Machine-learning estimates, not calculations

* P6/mmm SrAg5(0001) on Im-3m Li(111): ML-predicted r2SCAN+rVV10 work of separation W_sep 1.66 J m⁻²
* Pm-3m Cu3Au(111) on Fd-3m LaMg2(111): ML-predicted r2SCAN+rVV10 work of separation W_sep 2.46 J m⁻²
* ζ-Fe2N-type W2C(101) on a hexagonal Ti2GaC(0001) substrate: ML-predicted r2SCAN+rVV10 work of separation W_sep 4.8 J m⁻²
* F-43m GaP(110) on Fm-3m SnTe(110): ML-predicted r2SCAN+rVV10 work of separation W_sep 0.45 J m⁻²